Estimated by a model fitted to DFT

4H silicon carbide (11$\bar{2}$0) deposited on monoclinic tantalum oxynitride (100) by ML-r²SCAN+rVV10 → ideal work of separation (W$_{sep}$) 3.72 J/m2
orthorhombic titanium monosilicide (001) deposited on monoclinic niobium diarsenide (20$\bar{1}$) by ML-r²SCAN+rVV10 → ideal work of separation (W$_{sep}$) 2.07 J/m2